Estimates, from a fitted model

# ML-estimated atomic volume [Å³]; ML-estimated Debye temperature Θ_D [K]; ML-estimated bulk modulus [GPa]; ML-estimated thermal conductivity [W/mK]
Rb3HgH5 22.0 170 11.4 1.31
ZnGe6Pb8O21 15.54 260 55 1.37
K2W2SeO6 18.26 220 30.8 1.68
Y6SeO12 13.22 500 157 3.70
Hf3Sc2TaN2 (P3m1) 16.74 310 147 19.2
Pr3Al2Te6I5 36.8 150 22.3 0.64
Gd2KNa3Te5 33.3 170 25.5 0.88
KBa4Sb3O12 15.09 400 110 2.05
V3As2O10 11.96 410 52 2.82
CsZnC3S3N3 22.1 180 11.9 1.44
Zn0.3Co0.7S 17.21 350 79 5.3
SrHfB2O6 12.01 450 110 4.74
SrVIrO6 (C2) 13.55 330 89 3.28
Au5Si2Pt5 (F-43m) 15.89 200 199 37.9
Sr2TiRuO6 11.96 470 179 5.8
Ba3Sn2B6O16 12.42 400 78 2.83